{"formula": "Pr3(LaO3)S3", "sg": "P-1", "xc": "ML-r²SCAN and PBEsol", "R (below E_g)": 0.17}
{"formula": "rubidium gold oxide (Rb₃AuO)", "sg": "P1̄", "xc": "ML-hybrid DFT (HSE06)", "estimated E_g (with SOC) [eV]": 1.3}
{"formula": "intermetallic Sm₃PdSn", "sg": "P6₃/mmc", "xc": "ML-DFT (r2SCAN)", "imaginary part of the interband dielectric function at 0.75 eV": 41}
{"formula": "sodium beryllium iodide (Na₂BeI₄)", "sg": "Pnma", "xc": "ML-r²SCAN shifted to the HSE06 gap", "constringence": 27}
{"formula": "titanium nitride (001)/TiSi-terminated pentatitanium trisilicide (0001) interface", "xc": "ML-r²SCAN+rVV10", "remark": "this method failed a lab check", "W_adh (upper limit 2 × metal surface energy) [J/m^2]": 1.9}
{"formula": "chromium antimonide (CrSb₂)", "sg": "C2/c", "xc": "ML-DFT (r2SCAN)", "Fermi-level density of states g(E_F) in the presence of SOC [per eV per atom]": 0.35}
{"formula": "AuRuO3", "sg": "C2/m", "xc": "ML-DFT (r2SCAN)", "absorptive part ε_2 of the complex permittivity for 633 nm light": 8}
{"formula": "Cmcm FeAl6(001) on F-43m AlP(110)", "xc": "ML-r²SCAN+rVV10", "interface dipole Δ [eV]": -0.3}
{"formula": "Ni3(PO4)2", "sg": "P-1", "xc": "ML-hybrid DFT (HSE06)", "R (below E_g)": 0.08}
{"formula": "ZrBe8Nb2ReB8W2", "sg": "I4/mmm", "xc": "ML-DFT (r2SCAN)", "luminous transmittance T_lum for a 10 nm thin film [%]": 25}
{"formula": "P2/c ScTaO4(110) on I4122 CdAs2(100)", "xc": "ML-r²SCAN+rVV10 with HSE06 band edges", "conduction band offset (film relative to the substrate) [eV]": 1.4}
{"formula": "gallium sulfide (Ga₂S₃)", "sg": "P6₃mc", "case": "(213̄0) face, from the bulk band edges", "xc": "ML-r²SCAN+rVV10", "electron affinity χ [eV]": 4.3}
{"formula": "Mg₃AsN", "sg": "Cmcm", "xc": "ML-DFT (r2SCAN)", "cohesive energy [eV per atom]": 3.3}
{"formula": "intermetallic SrWRh₂", "sg": "Fd3̄m", "xc": "ML-DFT (r2SCAN)", "Young's modulus E [GPa]": 130}
{"formula": "LaIr2SnGe", "sg": "P4/nmm", "xc": "ML-DFT (r2SCAN)", "max. atomic-sphere spin moment m_s [Bohr magnetons]": 0.3}
{"formula": "cerium iron oxide (Ce₄FeO₉)", "sg": "C2/c", "xc": "ML-DFT (r2SCAN)", "cohesive energy [eV per atom]": 6.6}
{"formula": "ZnFe₃Hg₂N₃O₃", "sg": "P1", "xc": "ML-DFT (r2SCAN)", "Pugh's ratio B/G": 3.5}
{"formula": "intermetallic ScPdPt₆", "sg": "P4/mmm", "xc": "ML-DFT (r2SCAN)", "imaginary part of the interband dielectric function at 5 eV": 6.9}
{"formula": "I-42d CuInTe2(001) on P-3m1 Ho2O2Se(01-11)", "xc": "ML-r²SCAN+rVV10 with HSE06 band edges", "remark": "4f levels left out", "conduction band offset (film relative to the substrate) [eV]": -1.8}
{"formula": "cesium rubidium gold phosphide (CsRb₃Au₂P₂)", "sg": "Pm", "xc": "ML-r²SCAN+rVV10 shifted to the HSE06 gap", "direct optical absorption coefficient α at λ = 589 nm [per μm]": 4}
{"formula": "HfSc2MgZn4", "sg": "R-3m", "xc": "ML-DFT (r2SCAN)", "λ_dip (reflectance) [nm]": 473}
{"formula": "Ca₃YAl₂Si₆Ag₄", "sg": "Imm2", "xc": "ML-DFT (r2SCAN)", "imaginary part of the interband dielectric function at 1.5 eV": 16}
{"formula": "ZnCN₂", "sg": "I4̄2d", "xc": "ML-DD-r²SCANH", "smallest vertical gap relative to the band gap E_g, both from DD-r2SCANH [eV]": 0.36}
{"formula": "Ca2Y3Sc3Al10", "sg": "Amm2", "xc": "ML-DFT (r2SCAN)", "imaginary part of the interband dielectric function at 1.25 eV": 27}